compound, theory, remark, work per unit area to separate the interface into two free surfaces [J/m²]
Fm3̄m TiN(100) on a Fm3̄m Ag(111) substrate, ML-r2SCAN+rVV10, this method failed a lab check, 1.3
Pm-3m NbIr3(111) on I41/amd CaCrO4(100), ML-r2SCAN+rVV10, this method failed a lab check, 1.6
"Fm3̄m Cu(100) on a Fm3̄m MgO(100) substrate, fit 2", ML-r2SCAN+rVV10, this method failed a lab check, 0.8
Fm-3m TbAs(100) on R-3 CaSnF6(01-12), ML-r2SCAN+rVV10, this method failed a lab check, 0.7
"R-3c AlF3(10-11) on R-3m RbHoSe2(0001), fit 2", ML-r2SCAN+rVV10, this method failed a lab check, 0.3
Fm3̄m Al(110) on a P4₂/mnm MoO₂(101) substrate, ML-r2SCAN+rVV10, this method failed a lab check, 2.2
Pmmn Cu₃Sn(100) on a P6₃/mmc MoS₂(0001) substrate, ML-r2SCAN+rVV10, this method failed a lab check, 0.5
Fm-3m TaC(100) on I4/mcm Ta2B(101), ML-r2SCAN+rVV10, this method failed a lab check, 3.7
"P2₁/m Ta₂Se₃(101̄) on a P6₃/mmc Ru(101̄1) substrate, fit 4", ML-r2SCAN+rVV10, this method failed a lab check, 1.9
P63/mmc Ta3AlC2(0001) on P4/mcc NbTe4(111), ML-r2SCAN+rVV10, this method failed a lab check, 2.7
P42/nmc ZrO2(100) on P4/nmm LaSF(001), ML-r2SCAN+rVV10, this method failed a lab check, 0.8
I4/m Ti₄O₅(001) on a P4mm BaTiO₃(110) substrate, ML-r2SCAN+rVV10, this method failed a lab check, 1.6
I41/a ZrGeO4(001) on Fd-3m Si(111), ML-r2SCAN+rVV10, this method failed a lab check, 1.5
C2/c ZnSiO3(110) on P4/mbm Mo3B2(100), ML-r2SCAN+rVV10, this method failed a lab check, 2.2
Fm3̄m Cu(110) on a P4₂/mnm FeGa₃(101) substrate, ML-r2SCAN+rVV10, this method failed a lab check, 3.0
"Pm3̄m Pd₃Sn(111) on a P3₁21 GeO₂(101̄0) substrate, fit 4", ML-r2SCAN+rVV10, this method failed a lab check, 2.0
"R3m NiS(022̄1) on a Fd3̄m Si(100) substrate, fit 4", ML-r2SCAN+rVV10, this method failed a lab check, 2.1
"Fm-3m Co2FeGa(100) on Fm-3m CaF2(110), fit 2", ML-r2SCAN+rVV10, this method failed a lab check, 0.8
P6₃/mmc Os(0001) on a P4/nmm ZrS(001) substrate, ML-r2SCAN+rVV10, this method failed a lab check, 2.5
"R3̄m Bi(011̄2) on an I4/mmm Bi₂O₂Se(101) substrate, fit 3", ML-r2SCAN+rVV10, this method failed a lab check, 0.4
P4₂/mnm FeGa₃(001) on an I4/mmm Li₂CN₂(101) substrate, ML-r2SCAN+rVV10, this method failed a lab check, 0.7
P2₁/c Ba₂Bi₂O₅(100) on a Cmce P(010) substrate, ML-r2SCAN+rVV10, this method failed a lab check, 0.4
Pbcn V₂C(110) on a Fddd InOF(011) substrate, ML-r2SCAN+rVV10, this method failed a lab check, 3.4
Cmcm CrB(010) on a Pm3̄m RbHgF₃(100) substrate, ML-r2SCAN+rVV10, this method failed a lab check, 3.1
Fd3̄m MgRh₂O₄(110) on a P6₃/mmc Zr(101̄1) substrate, ML-r2SCAN+rVV10, this method failed a lab check, 6.2
R3̄c MgCO₃(101̄4) on a Pnma Li₃PO₄(100) substrate, ML-r2SCAN+rVV10, this method failed a lab check, 0.7
"Im3̄m Na(110) on an I4/m Ti₄O₅(101) substrate, fit 3", ML-r2SCAN+rVV10, this method failed a lab check, 1.3
I4/mmm TaNi2(001) on Pm-3m Sr3AsN(110), ML-r2SCAN+rVV10, this method failed a lab check, 1.5
Fm3̄m DyH₂(111) on a Fm3̄m Ti(111) substrate, ML-r2SCAN+rVV10, this method failed a lab check, 2.5
Pm3̄m MgAg(111) on a Fm3̄m BaSe(100) substrate, ML-r2SCAN+rVV10, this method failed a lab check, 0.8
"Pm3̄m Ba₃SnO(110) on a P6₃mc AlN(112̄0) substrate, fit 2", ML-r2SCAN+rVV10, this method failed a lab check, 0.6
Fd3̄m LiZn(100) on a Pn3̄m SiC₂N₄(111) substrate, ML-r2SCAN+rVV10, this method failed a lab check, 1.2